Surrogate-model predictions

ML-predicted HSE06 gives V_O-Be_In in cubic indium oxide (remark: shallow levels aren't counted) an E(2+/+) - E_VBM of 0.52 eV.
ML-predicted HSE06 gives Fe_Al-Fe_Al in corundum (alumina) (remark: shallow levels aren't counted) an E(2-/3-) - E_VBM of 7.8 eV.
surrogate HSE06 predicts that the complex formed by the vanadium interstitial and the Ni interstitial in diamond cubic silicon (remark: shallow levels aren't counted) has an E(2+/+) - E_VBM of 0.29 eV.
ML-estimated HSE06 gives Ni_i-B_Ga in beta-gallium oxide in C2/m a binding energy for E_F = E_v + E_g/2 (positive means attraction) of 0.82 eV.
ML-estimated HSE06 gives S_C-Cl_C in 3C-silicon carbide (remark: shallow levels aren't counted) an E(5+/4+) - E_VBM of 0.67 eV.
ML-HSE06 predicts that Nb_Hf-K_Hf in monoclinic hafnium oxide (remark: shallow levels aren't counted) has an E_CBM - E(2-/3-) of 1.17 eV.
ML-estimated HSE06 predicts that Sn_C-Si_C in carbon (C) in Fd-3m has a binding energy for neutral pair from neutral constituents (positive means attraction) of -3.18 eV.
ML-predicted HSE06 gives As on B's site next to C on B's site in BN in F-43m a binding energy for neutral pair from neutral constituents (positive means attraction) of 1.05 eV.
ML-estimated r2SCAN gives migration of the Sb interstitial in bulk 2H-tungsten disulfide (-1 charge state) a migration barrier of 1 eV.
ML-predicted HSE06 predicts that Fe on Si's site next to interstitial vanadium (V, which isn't a vacancy) in alpha-quartz SiO2 in P3221 has a binding energy for Fe_Si[-] + vanadium_i[+] -> (Fe_Si–vanadium_i)[0] (positive means attraction) of 1.74 eV.
ML-predicted HSE06 gives In_Ga-Hf_Ga in wurtzite gallium nitride a binding energy for p-type limit, E_F = E_v (positive means attraction) of 0.02 eV.
ML-estimated r2SCAN predicts that Mo migration by the interstitial mechanism in TiO2 in I41/amd (anatase, charge +4) has a migration barrier of 1.73 eV.
ML-predicted r2SCAN gives As migration by the interstitial mechanism in ZrO2 in P42/nmc (tetragonal, charge +3) a migration barrier of 2.07 eV.
ML-predicted HSE06 predicts that Na_i-Re_Zr in ordered Hf0.5Zr0.5O2 in Pc (ordered alloy phase) has a binding energy for Re_Zr[2+] + Na_i[+] -> (Re_Zr–Na_i)[3+] (positive means attraction) of -0.09 eV.
estimated HSE06 predicts that Si on Zn's site next to interstitial N in wurtzite ZnO in P63mc has a binding energy for Si_Zn[2+] + N_i[-] -> (Si_Zn–N_i)[+] (positive means attraction) of 1.78 eV.
ML-estimated HSE06 gives Lu on Ge's site next to interstitial N in α-quartz GeO2 in P3121 (remark: shallow levels aren't counted) an E(2+/+) - E_VBM of 0.83 eV.